Values estimated by a neural network for materials that may not exist

PtGe2O6 [P21/c], Cr dopant on a Pt site, in the growth that favours it most by ML-r²SCAN with HSE06 band edges (remark: further charges may be stable) -> formation energy for EF in the middle of the band gap 0.6 eV
Ba0.5Pb0.5SnO3/Sr0.5Pb0.5TiO3, coherently strained to (001)-oriented SrHfO3 by an ML model of a dielectric-dependent hybrid + SOC (remark: this method failed a lab check) -> barrier height for holes going from Ba0.5Pb0.5SnO3 to Sr0.5Pb0.5TiO3 -0.8 eV
Cu3Ca in contact with a-ZrO2, interfacial oxygen 2 nm⁻² by ML-DFT-r2SCAN (remark: a learned potential made the glass) -> work of separation with slabs frozen at the interface geometry 2.8 J/m2
P42/mnm MgF2(100) on P31c Ge3N4(10-10) by ML-r²SCAN+rVV10 (remark: this method failed a lab check) -> interface separation energy 1.0 J/m2
BaAgSF [Pccm] by ML-DFT-r2SCAN -> static dielectric constant κ 14
sodium triniobate [C2/c] by ML-DFT-HSE06 -> clamped-ion dielectric permittivity ε(∞) 4.5
SiC [P3m1], B on Si's site by ML-r²SCAN with HSE06 band edges (remark: further charges may be stable) -> acceptor ionization energy (0/−) 0.4 eV
La2Zr3Fe12Si4Sn12 [Amm2] by ML-DFT-r2SCAN -> formation energy per atom -0.2 eV atom⁻¹
amorphous Co69N31 by ML-DFT-r2SCAN (remark: a learned potential made the glass) -> material density 7.5 g/cm3
indium thiobromide [I41/a] by ML-DFT-HSE06 (remark: without LO-TO splitting) -> maximum zone-center phonon frequency (no LO-TO splitting) 342 cm⁻¹
MgS/Zn0.125Mg0.875S on In0.375Al0.625As(001) by ML-HSE06 + SOC (remark: this method failed a lab check) -> barrier height for holes going from MgS to Zn0.125Mg0.875S -0.2 eV
PbMnF6(11-20) surface [R-3m], from the bulk band edges by ML-DFT-HSE06 -> E_vac − E_VBM 9.5 eV
CaLa3Sc2Zn10Ag(001) surface [P4mm] by an ML model of the study of adsorption in HSE06 (starting from r²SCAN's structures) -> O adsorption energy (HSE06) -2.0 eV
a-Ge34Te14Se52 (at.%) by ML-r²SCAN with HSE06's shift (remark: a learned potential made the glass; this method failed a lab check) -> predicted optical band gap (Tauc) 1.1 eV
Cu2V13Te14(0001) surface [P63/mmc] by ML-r²SCAN+rVV10 -> γ_surf 0.7 J/m2
Ca2Hg6ZrTi7O24 [R3] by ML-r²SCANh -> clamped-ion dielectric permittivity ε(∞) 5.9
Ag8TeSe6(010) surface [Pmn21] by ML-DFT-r2SCAN -> E_vac − E_VBM 5.4 eV
TiNb3S2N2 [P41] by ML-DFT-r2SCAN -> ρ(300 K) 91 micro-ohm cm
crystalline HfN on amorphous ZrO2 with 4.5 O/nm² between them by ML-DFT-r2SCAN (remark: a learned potential made the glass) -> work of separation with slabs frozen at the interface geometry 5.5 J/m2
Rb4HfIr2W2O18 [P2/c] by ML-DFT-HSE06 -> clamped-ion dielectric permittivity ε(∞) 4.5
a-Co16B76H8 (at.%, mass density 2.239 g cm⁻³) by ML-r²SCAN+rVV10 (remark: a learned potential made the glass) -> E 261 GPa
lanthanum metal [P63/mmc], isolated Cu solute atom by ML-DFT-r2SCAN -> E_sol relative to the pure solute element 0.4 eV
Mg2(PO4)F [C2/c], F vacancy (V_{F}) diffusion, ion charge: -1, path: the easiest by ML-r²SCAN on a learned potential's paths -> activation barrier for hopping 1.0 eV
Li2MnSeS4 [Pc], at 300 K by ML-DFT-r2SCAN -> κL (isotopically pure) 3.0 W/(m·K)